formula; space group; functional; bulk elastic modulus [GPa]
Y3W2; P312; ML-PBEsol; 76